Task: estimate the ML-HSE result for As₀.₆₄Te₀.₃₃Se₀.₀₃ glass (remark: a learned potential made the glass).
Answer: estimated gap without tail states 1.44 eV

Task: estimate the ML-r²SCAN result for amorphous Al57Si23La20 oxide (remark: a learned potential made the glass).
Answer: estimated gap with tail states 4.28 eV

Q: What does ML-HSE give for aluminum germanium oxynitride glass (Al₀.₇₅Ge₀.₂₅O₁.₄₈₃N₀.₀₉₅) (remark: a learned potential made the glass)?
A: The estimated gap with tail states is 4.39 eV.

Q: What does ML-HSE give for Si₀.₄₅Al₀.₄Y₀.₁₅O₁.₇₂ glass (remark: a learned potential made the glass)?
A: The estimated gap with tail states is 5.69 eV.

Q: What does ML-r2SCAN+D3 give for Se₀.₄₁Si₀.₂₉Sb₀.₁₉Ge₀.₁₁ glass (remark: a learned potential made the glass)?
A: The estimated gap without tail states is 1.47 eV.

Task: estimate the ML-r2SCAN+D3 result for Te₀.₄₄As₀.₃₈Ge₀.₁₁Rh₀.₀₇ glass (remark: a learned potential made the glass).
Answer: estimated gap without tail states 1.12 eV

Q: What does ML-r2SCAN+D3 give for Se₀.₅₉Ge₀.₂₇Sb₀.₁₄ glass (remark: a learned potential made the glass)?
A: The estimated gap without tail states is 1.60 eV.

Q: What does ML-HSE give for magnesium silicon lanthanum oxynitride glass (Mg₀.₄₅Si₀.₄₅La₀.₁O₀.₈₉₆N₀.₄₀₃) (remark: a learned potential made the glass)?
A: The estimated gap with tail states is 4.16 eV.

Q: What does ML-r²SCAN give for amorphous Ta56Sb28Mg12Ti4 oxide (remark: a learned potential made the glass)?
A: The estimated gap with tail states is 3.43 eV.

Q: What does ML-r²SCAN give for Si₀.₉₃Y₀.₀₇Ox glass (remark: a learned potential made the glass)?
A: The estimated gap with tail states is 5.12 eV.

Task: estimate the ML-HSE result for Si₀.₅₇Mg₀.₂₃Al₀.₁₁La₀.₀₉O₁.₆₇ glass (remark: a learned potential made the glass).
Answer: estimated gap with tail states 5.60 eV

Q: What does ML-HSE give for Se₀.₇₅As₀.₂₂Te₀.₀₃ glass (remark: a learned potential made the glass)?
A: The estimated gap without tail states is 2.09 eV.

Task: estimate the ML-r2SCAN+D3 result for Se₀.₄₄Te₀.₃₆Si₀.₂ glass (remark: a learned potential made the glass).
Answer: estimated gap without tail states 1.45 eV

Q: What does ML-HSE give for silicon lanthanum titanium oxynitride glass (Si₀.₅₃La₀.₃₉Ti₀.₀₈O₀.₉₀₂N₀.₆₀₂) (remark: a learned potential made the glass)?
A: The estimated gap with tail states is 3.60 eV.

Q: What does ML-HSE give for Te₀.₆₅Se₀.₂₂Si₀.₀₈As₀.₀₅ glass (remark: a learned potential made the glass)?
A: The estimated gap without tail states is 1.43 eV.

Q: What does ML-r2SCAN+D3 give for amorphous As36Ge15Ga7Te37Si5 (remark: a learned potential made the glass)?
A: The estimated gap without tail states is 1.14 eV.

Q: What does ML-HSE give for silicon yttrium titanium oxynitride glass (Si₀.₅₈Y₀.₃₅Ti₀.₀₇O₁.₃₉₆N₀.₂₈₆) (remark: a learned potential made the glass)?
A: The estimated gap with tail states is 3.89 eV.

Task: estimate the ML-HSE result for Si₀.₃₉Y₀.₂₉Ta₀.₂₅Al₀.₀₇O₁.₉₄ glass (remark: a learned potential made the glass).
Answer: estimated gap with tail states 5.21 eV

Task: estimate the ML-HSE result for Te₀.₅₇As₀.₄₃ glass (remark: a learned potential made the glass).
Answer: estimated gap without tail states 1.31 eV

Q: What does ML-r2SCAN+D3 give for amorphous Sb20Si7S65Te8 (remark: a learned potential made the glass)?
A: The estimated gap without tail states is 1.53 eV.

Task: estimate the ML-HSE result for amorphous Si89Mg11 oxynitride with 32% N (remark: a learned potential made the glass).
Answer: estimated gap with tail states 4.59 eV

Task: estimate the ML-r²SCAN result for amorphous Mg54Y36Si10 oxide (remark: a learned potential made the glass).
Answer: estimated gap with tail states 3.89 eV

Q: What does ML-HSE give for Te₀.₆As₀.₁₈Se₀.₁₂Fe₀.₀₆Ge₀.₀₄ glass (remark: a learned potential made the glass)?
A: The estimated gap without tail states is 1.40 eV.

Task: estimate the ML-HSE result for Mg₀.₇₄Si₀.₂₁Y₀.₀₅O₁.₂₄ glass (remark: a learned potential made the glass).
Answer: estimated gap with tail states 4.90 eV

Q: What does ML-r2SCAN+D3 give for S₀.₆₇Te₀.₁₈Sb₀.₁₁Ge₀.₀₄ glass (remark: a learned potential made the glass)?
A: The estimated gap without tail states is 1.34 eV.

Q: What does ML-r²SCAN give for Ta₀.₄₃Y₀.₃₁Mg₀.₂₆O₁.₈ glass (remark: a learned potential made the glass)?
A: The estimated gap with tail states is 3.96 eV.

Q: What does ML-HSE give for S₀.₅₂Te₀.₂₂As₀.₁₉Si₀.₀₇ glass (remark: a learned potential made the glass)?
A: The estimated gap without tail states is 2.08 eV.

Task: estimate the ML-r²SCAN result for silicon tantalum oxynitride glass (Si₀.₈₆Ta₀.₁₄O₁.₆₉₁N₀.₂₅₃) (remark: a learned potential made the glass).
Answer: estimated gap with tail states 2.87 eV

Q: What does ML-r²SCAN give for Al₀.₅₂Ge₀.₄₈O₁.₇₄ glass (remark: a learned potential made the glass)?
A: The estimated gap with tail states is 3.69 eV.

Q: What does ML-r2SCAN+D3 give for amorphous As35Sb9S37Te19 (remark: a learned potential made the glass)?
A: The estimated gap without tail states is 1.47 eV.

Task: estimate the ML-HSE result for Al₀.₄Si₀.₃₇La₀.₂₃O₁.₆₉ glass (remark: a learned potential made the glass).
Answer: estimated gap with tail states 5.60 eV

Task: estimate the ML-HSE result for aluminum silicon oxynitride glass (Al₀.₅₃Si₀.₄₇O₁.₄₁₇N₀.₂₁₂) (remark: a learned potential made the glass).
Answer: estimated gap with tail states 4.73 eV